Properties predicted by machine learning for materials that may not exist (not first-principles results):

1. Pm-3n V3Sn(100)/Fm-3m PbSe(100) stack: ML-r2SCAN+rVV10 with HSE06 band edges (remark: this method failed a lab check) electron barrier -0.07 eV